Calculated results with some random noise added

According to approximate HSE06, B on C's site next to Ga on Si's site in 4H-SiC has a binding energy (attraction positive) for B_C(0) + Ga_Si(0) → B_C–Ga_Si(0) of 1.31 eV.
According to approximate HSE06, tin migration by the vacancy mechanism in Ge (Fd-3m) (diamond-cubic, on Ge's site, paired with a vacancy of Ge, charge -1, unpaired electrons: 1) (remark: At the lowest form or the saddle a carrier is only weakly bound, and spreads over much of the supercell; The program warned of excitonic_instability at the lowest form or on the highest hop, so an electronic state may not be the lowest) has a rate-limiting migration barrier (in all three dimensions) of 1.07 eV.
At the approximate HSE06 level, P on the Si site paired with P replacing a Si atom in diamond cubic Si (Fd-3m) shows a E(+1/0) − E_VBM of 0.6 eV.
At the approximate HSE06 level, substitutional Si on the Hf site and the Hf monovacancy side by side in polar orthorhombic HfO2 (remark: the host may rearrange around Si_Hf–v_Hf(0); v_Hf(0) can rearrange into a lower defect; the host may rearrange around v_Hf(0); v_Hf can rearrange into a lower defect) shows a pair binding energy (Si_Hf(0) + v_Hf(0) → Si_Hf–v_Hf(0)) of 1.35 eV.
At the approximate HSE06 level, a complex of Ga substituting for In and Si replacing an In atom in bixbyite In2O3 shows a pair binding energy at total charge +1 of 0.03 eV.
According to approximate HSE06, a single O vacancy paired with N on the O sublattice at nearest-neighbour distance in hexagonal La2O3 (remark: N_O–v_O(+6) has rearranged away from the named sites; N_O–v_O(+6) may not be converged; a level of N_O–v_O may be missing) has a E(+6/+4) − E_VBM of 1.01 eV.
At the approximate HSE06 level, Cl on Te's site next to Cl on Te's site in zinc-blende CdTe (remark: the host may rearrange around Cl_Te–Cl_Te(0)) shows a binding energy, neutral complex from neutral partners of 0.22 eV.
According to approximate HSE06, a vacancy left by a missing O atom as a nearest neighbour of one La atom in place of a host Zr atom in monoclinic ZrO2 has a 0/-1 level, VBM-referenced of 4.04 eV.